* Ba$_{9}$PrAlAu$_{3}$O$_{15}$ (space group P2/c): ML-r2SCAN shifted to the HSE06 gap real part of the refractive index for E ∥ c at 589 nm 2.22